Task: estimate the ML-r²SCAN, from the Fermi surface result for Mg2AlSi2 [P-3m1, no. 164].
Answer: mean free-carrier plasma frequency ωpl 5.5 eV

Task: estimate the ML-r²SCAN+U result for Rb2GeMo3O8(100) [Pnma, no. 62].
Answer: surface energy σ 0.4 J/m²

Task: estimate the ML-r²SCAN+rVV10 result for C14H13N5SrZn [P-1, no. 2].
Answer: B0 15 GPa

Q: What does ML-r²SCAN give for SrCaBiNbO6(100) [P21, no. 4]?
A: The VBM depth below vacuum is 5.9 eV.